Estimates for ideal, clean interfaces

{"compound": "cubic sodium(100)/cubic VTc(110) stack", "method": "ML-predicted r²SCAN+rVV10", "interfacial work of separation [J m⁻²]": 1.3}
{"compound": "trigonal BaMg₂P₂(0001)/cubic sodium fluoride (100) stack", "method": "ML-predicted r²SCAN+rVV10", "interfacial work of separation [J m⁻²]": 0.5}
{"compound": "hexagonal zirconium(0001)/tetragonal Si₃Ge(112) [diamond structure (110)] stack", "method": "ML-predicted r²SCAN+rVV10", "remark": "this method failed a lab check: work of separation", "interfacial work of separation [J m⁻²]": 3.6}
{"compound": "titanium(0001)/diniobium carbide (011̄1)", "method": "ML-predicted r²SCAN+rVV10", "remark": "this method has passed no lab check, and failed one on pairs that react", "interfacial work of separation [J m⁻²]": 4.3}
{"compound": "tetragonal BaNb₄O₆(100)/cubic YbHg(100) stack", "method": "ML-predicted r²SCAN+rVV10", "interfacial work of separation [J m⁻²]": 2.1}
{"compound": "cubic ErMg(100)/orthorhombic SRO(010) stack", "method": "ML-predicted r²SCAN+rVV10", "interfacial work of separation [J m⁻²]": 5.3}
{"compound": "Cmc21 BaZnF4(010) on I41/a BaWO4(001)", "method": "ML-predicted r²SCAN+rVV10", "interfacial work of separation [J m⁻²]": 0.6}
{"compound": "cubic boron phosphide (110)/tetragonal barium tritelluride (100) stack", "method": "ML-predicted r²SCAN+rVV10", "interfacial work of separation [J m⁻²]": 0.8}
{"compound": "hexagonal V₂GaC(0001)/triclinic calcium pyrovanadate (001) stack", "method": "ML-predicted r²SCAN+rVV10", "remark": "this method failed a lab check: work of separation", "interfacial work of separation [J m⁻²]": 2.5}
{"compound": "lead(111)/vanadium carbide (001)", "method": "ML-predicted r²SCAN+rVV10", "remark": "this method has passed no lab check, and failed one on pairs that react", "interfacial work of separation [J m⁻²]": 0.9}
{"compound": "cubic palladium(110)/trigonal praseodymium oxyselenide (011̄1) stack", "method": "ML-predicted r²SCAN+rVV10", "remark": "this method failed a lab check: work of separation", "interfacial work of separation [J m⁻²]": 1.8}
{"compound": "cubic LuMg(100)/orthorhombic divanadium carbide (110) stack", "method": "ML-predicted r²SCAN+rVV10", "interfacial work of separation [J m⁻²]": 3.8}
{"compound": "hexagonal chromium aluminum carbide (0001)/cubic silver oxide (100) stack", "method": "ML-predicted r²SCAN+rVV10", "remark": "this method failed a lab check: work of separation", "interfacial work of separation [J m⁻²]": 4.5}
{"compound": "Fm-3m TiN(100) on Pm-3m TbZn(110)", "method": "ML-predicted r²SCAN+rVV10", "interfacial work of separation [J m⁻²]": 2}
{"compound": "cubic diiridium phosphide (100)/cubic titanium nitride (100) stack", "method": "ML-predicted r²SCAN+rVV10", "interfacial work of separation [J m⁻²]": 3.3}
{"compound": "CuPd(110) on PbF2(110) (fluorite structure)", "method": "ML-predicted r²SCAN+rVV10", "remark": "this method failed a lab check: a work of adhesion's change between two substrates", "interfacial work of separation [J m⁻²]": 0.7}